| formula | symmetry | system | method | remark | result |
|---|---|---|---|---|---|
| RbCo2Se3 | Cmcm | (311) surface | ML-r2SCAN+rVV10 | - | surface formation energy 0.36 J/m² |
| MgZn4SnSe4S3 | #2 | at 300 K | ML-r2SCAN+rVV10 | - | phonon thermal conductivity of the isotopically pure crystal 6.9 W m⁻¹ K⁻¹ |
| Ba2Sc2Se5 | #2 | V(Se)×, Se-rich | ML-r2SCAN meta-GGA | - | ΔE_f 3.86 eV |
| La2FeAl | #8 | - | ML-r2SCAN meta-GGA | - | plasma frequency 2.14 eV |
| K2AcPuS4 | #10 | V(S)×, S-rich | ML-r2SCAN+rVV10 | - | ΔE_f 4.79 eV |
| Sb (antimony) | #166 | isolated Mn solute atom | ML-r2SCAN+rVV10 | - | enthalpy of solution from the pure element 0.63 eV |
| amorphous In–Si–Zn–O (19.2 at.% In, 13.5 at.% Si, 5.8 at.% Zn and 61.5 at.% O) | - | - | ML-r2SCAN meta-GGA | a learned potential made the glass | zero-frequency dielectric constant 10.9 |
| LaCu3O6 | #148 | Cu vacancy (V(Cu)) diffusion, ion charge: 3, path: the easiest | ML-r2SCAN on a learned potential's paths | - | migration energy 1.45 eV |
| Zr2Fe3CoF20 | Amm2 | at 300 K | ML-r2SCAN+U | - | phonon thermal conductivity of the isotopically pure crystal 1.98 W m⁻¹ K⁻¹ |
| SnV4O12 | #5 | (021)-oriented surface, from the bulk band edges | ML-HSE06 hybrid DFT | - | valence band maximum below the vacuum level 10.18 eV |
| amorphous B54La26Hf12Al8 oxide | - | - | ML-r2SCAN+rVV10 | a learned potential made the glass | E-modulus 75 GPa |
| HfMg2VSe2O12 | #15 | (11-1)-oriented surface | ML-RPBE | - | OOH adsorption energy (RPBE) 3.86 eV |
| Y3AmGe2Te8 | #12 | - | ML-r2SCAN+D4 | - | predicted E_gap 0.04 eV |
| SrCaTi2O6 | #38 | (010)-oriented surface | ML-r2SCAN meta-GGA | - | surface formation energy 1.27 J/m² |
| C5H3Cl2HgI2N | #15 | - | ML-r2SCAN meta-GGA | - | ion-clamped dielectric constant (r²SCAN) 3.55 |
| Bi64Se | P-43m | - | ML-HSE06 hybrid DFT | - | predicted E_gap 0.00 eV |